These calculated values have been blurred a little, so none is exact

Task: estimate the approximate DFT-HSE06 result for interstitial C complexed with P at the Si position in 4H-silicon carbide [P63mc, no. 186].
Answer: (2+/+) CTL below the CBM 2.07 eV

Q: What does approximate DFT-HSE06 give for Zr at the Al position complexed with Hf at the Al position in α-alumina?
A: The (2+/+) CTL above the VBM is 5.24 eV.

Task: estimate the approximate DFT-HSE06 result for La on Hf's site next to Ti on Hf's site in HfZrO4 [Pc] (an ordered alloy).
Answer: Eb (energy released on pairing) for neutral defects 0.27 eV

Q: What does approximate DFT-HSE06 give for a H interstitial complexed with a Hf vacancy in o-hafnium oxide [Pca21, no. 29] (remark: the host may rearrange around v_Hf–H_i(0); the host may rearrange around v_Hf(-1); v_Hf can rearrange into a lower defect)?
A: The Eb (energy released on pairing) for V_Hf[-] + H_i[+] → (V_Hf–H_i)[0] is 1.75 eV.

Q: What does approximate DFT-HSE06 give for B on Si's site next to C on N's site in β-Si3N4 [P63/m]?
A: The Eb (energy released on pairing) for B_Si[-] + C_N[0] → (B_Si–C_N)[-] is 0.39 eV.

Task: estimate the approximate DFT-HSE06 result for vacancy-mediated Sc diffusion on the Zr sublattice in monoclinic zirconia (q=-5) (remark: The guest and the vacancy have formal charges of one sign, so they may repel, and be kept together only by the definition).
Answer: E_mig along [0 0 1] 2.91 eV

Q: What does approximate DFT-HSE06 give for C on N's site next to Y on Al's site in wurtzite AlN [P63mc]?
A: The Eb (energy released on pairing) for Fermi energy at the conduction band edge is -0.09 eV.

Task: estimate the approximate DFT-HSE06 result for In migration by the vacancy mechanism in ZnO [P63mc] (wurtzite, on Zn's site, paired with a vacancy of Zn, charge -1).
Answer: migration energy barrier Em parallel to the (0 0 1) plane 1.75 eV

Q: What does approximate DFT-HSE06 give for S on O's site next to interstitial Li in alpha-quartz SiO2 [P3221] (remark: the host may rearrange around S_O–Li_i(-1); the host may rearrange around Li_i(-1))?
A: The Eb (energy released on pairing) for Fermi energy at the conduction band edge is 0.67 eV.

Task: estimate the approximate DFT-HSE06 result for Be on B's site next to Si on As's site in cubic BAs [F-43m].
Answer: Eb (energy released on pairing) for Be_B[-] + Si_As[-] → (Be_B–Si_As)[2-] -1.47 eV

Q: What does approximate DFT-HSE06 give for Mg on Ga's site next to N on O's site in beta-Ga2O3 [C2/m] (remark: Mg_Ga–N_O(+1) is lower with its parts further apart; Mg_Ga–N_O(+1) has rearranged away from the named sites; the host may rearrange around Mg_Ga–N_O(+1))?
A: The (+/0) CTL above the VBM is 2.12 eV.

Q: What does approximate DFT-HSE06 give for a C interstitial complexed with a Sn substitutional in silicon?
A: The (+/0) CTL above the VBM is 0.11 eV.